A fitted model's guesses for real and hypothetical materials (not calculations):

Q: What does ML-r2SCAN+rVV10 with HSE06 band edges give for CuPd(110) on KBr(001) (rock salt structure)?
A: The electron Schottky barrier is 2.36 eV.